Estimated by a model fitted to DFT

| Formula | Functional | Work of separation [J/m²] |
|---|---|---|
| Pnma LaLuO3(100)/Fm-3m K2Te(110) interface | surrogate r2SCAN+rVV10 | 0.92 |